Calculated results with some random noise added

Within approximate HSE06, As on Te's site next to As on Te's site in zinc-blende CdTe (remark: the host may rearrange around As_Te–As_Te(0)) is found to have a binding energy in the neutral charge state of 0.52 eV.

Within approximate HSE06, the La_Hf substitutional defect and the H interstitial side by side in Hf0.5Zr0.5O2 in hafnia's polar orthorhombic form, with Hf and Zr in alternate (001) planes is found to have a E_B (neutral) of 4.7 eV.

Within approximate HSE06, the O vacancy paired with the Mg-on-Al substitution at nearest-neighbour distance in α-Al2O3 is found to have a binding energy (positive if they attract) (Mg_Al(-1) + v_O(+2) → Mg_Al–v_O(+1)) of 1.2 eV.

B substituting for Ga as a nearest neighbour of a vacancy on the Ga sublattice in α-GaN was studied in approximate HSE06 (remark: B_Ga–v_Ga(+2) can rearrange into a lower defect; the host may rearrange around B_Ga–v_Ga(+2); B_Ga–v_Ga can rearrange into a lower defect), where its stabilization energy of the pair in B_Ga(+1) + v_Ga(+1) → B_Ga–v_Ga(+2) equals 0.43 eV.

Within approximate HSE06, a missing S atom next to a H interstitial in cubic ZnS is found to have a binding energy for E_F pinned at the conduction band's bottom of 0.96 eV.

The Sn_Hf-N_i complex in monoclinic HfO2 was studied in approximate HSE06 (remark: Sn_Hf–N_i(+5) may not be converged; N_i can rearrange into a lower defect), where its stabilization energy of the pair in Sn_Hf(+1) + N_i(+3) + h⁺ → Sn_Hf–N_i(+5) equals 0.85 eV.

Within approximate HSE06, Si on Ge's site next to interstitial H in diamond-cubic Ge (space group Fd-3m) is found to have an association energy for Si_Ge(0) + H_i(+1) → Si_Ge–H_i(+1) of 0.57 eV.

Within approximate HSE06, Ga on Zn's site next to Sn on Ga's site in InGaZnO4 (space group P2/m) (an ordered alloy) is found to have a binding energy of the complex formed via Ga_Zn(+1) + Sn_Ga(+1) → Ga_Zn–Sn_Ga(+2) of -0.64 eV.

Within approximate HSE06, nitrogen in place of one carbon atom paired with a N_C substitution in 3C-SiC (space group F-43m) is found to have a neutral complex dissociation energy of -0.36 eV.

Within approximate HSE06, the Si-on-Al substitution in the first coordination shell of one Sr atom in place of a host La atom in rhombohedral LaAlO3 is found to have a binding energy for all-neutral constituents of 5.51 eV.

A complex of an interstitial H atom and Zn occupying one Ga site at nearest-neighbour separation in beta-Ga2O3 (space group C2/m) was studied in approximate HSE06, where its binding energy (positive if they attract) (between neutral defects) equals 4.04 eV.

Bi on Si's site next to N on Si's site in diamond cubic Si (space group Fd-3m) was studied in approximate HSE06, where its binding energy at E_F = the valence band's top equals 0.14 eV.

Interstitial Zn beside a Mg atom occupying a Zn site in wurtzite ZnO (space group P63mc) was studied in approximate HSE06 (remark: Mg_Zn–Zn_i(+2) has rearranged away from the named sites), where its binding energy (Fermi level at the conduction band's bottom) equals 0.31 eV.

Within approximate HSE06, N at a site normally held by O with substitutional Ti on the Zr site as its nearest neighbour in monoclinic ZrO2 (remark: N_O–Ti_Zr(+5) may not be converged) is found to have an energy lowering upon pairing, N_O(+5) + Ti_Zr(0) → N_O–Ti_Zr(+5) of 0.77 eV.

The Al_Si-H_i pair in β-Si3N4 was studied in approximate HSE06, where its binding energy (attraction positive) for Al_Si(-1) + H_i(-1) → Al_Si–H_i(-2) equals -0.54 eV.

The nearest-neighbour pair of a vacancy left by a missing O atom and a vacancy left by a missing O atom in B1 MgO was studied in approximate HSE06, where its binding energy (Fermi level at the conduction band's bottom) equals -0.05 eV.

A complex of the N_S substitutional defect and Nb at a site normally held by Mo at nearest-neighbour separation in bulk 2H-MoS2 was studied in approximate HSE06, where its energy lowering upon pairing, N_S(0) + Nb_Mo(-1) → N_S–Nb_Mo(-1) equals -0.01 eV.

Within approximate HSE06, Li at an interstitial site next to the Ga_Si substitutional defect in α-quartz SiO2 (remark: Ga_Si–Li_i(-2) can rearrange into a lower defect; the host may rearrange around Ga_Si–Li_i(-2); some electrons of Ga_Si–Li_i(-2) may be the host's own; Ga_Si–Li_i can rearrange into a lower defect; the host may rearrange around Li_i(-1)) is found to have an equilibrium binding energy at the conduction band's bottom of -0.03 eV.

Within approximate HSE06, Mg occupying one In site and the C-on-P substitution on neighbouring sites in zinc-blende InP (remark: the host may rearrange around C_P–Mg_In(+2)) is found to have a defect-pair binding energy for C_P(-1) + Mg_In(-1) + 4 h⁺ → C_P–Mg_In(+2) of -0.18 eV.

Within approximate HSE06, Si on the Al site next to substitutional Zr on the Al sublattice in wurtzite AlN (space group P63mc) (remark: the host may rearrange around Si_Al–Zr_Al(-1)) is found to have a binding energy of the pair in charge state -1 of 1.51 eV.

Within approximate HSE06, C on O's site next to Hf on In's site in bixbyite In2O3 is found to have a binding energy (positive if they attract) (between neutral defects) of -0.85 eV.

Within approximate HSE06, a complex of substitutional P on the Si site and the P-on-Si substitution at nearest-neighbour separation in hafnon, HfSiO4 is found to have an equilibrium binding energy at the valence band's top of -0.41 eV.

The 1NN complex of one Zn atom in place of a host Ga atom with Te at a site normally held by As in zinc-blende GaAs was studied in approximate HSE06, where its binding energy (attraction positive) for Te_As(+1) + Zn_Ga(-1) → Te_As–Zn_Ga(0) equals 0.17 eV.

The N_O-N_O complex in cuprite Cu2O was studied in approximate HSE06, where its binding energy (positive if they attract) (Fermi level at mid-gap) equals -0.43 eV.

Within approximate HSE06, the V_Ga defect paired with one H atom in an interstitial position at nearest-neighbour distance in zinc-blende GaSb is found to have a binding energy (attraction positive) for v_Ga(-3) + H_i(+1) → v_Ga–H_i(-2) of 1.18 eV.

Within approximate HSE06, interstitial O next to interstitial O in zinc-blende SiGe (an ordered alloy) is found to have a binding energy (positive if they attract) (O_i(0) + O_i(0) → O_i–O_i(0)) of 0.45 eV.

Sb on Sn's site next to a vacancy of O in rutile SnO2 (space group P42/mnm) was studied in approximate HSE06, where its binding energy (positive if they attract) (between neutral defects) equals 0.23 eV.

A complex of aluminum on the germanium site and hafnium at a germanium site in quartz-type GeO2 was studied in approximate HSE06, where its defect-pair binding energy for Al_Ge(0) + Hf_Ge(0) → Al_Ge–Hf_Ge(0) equals 0.36 eV.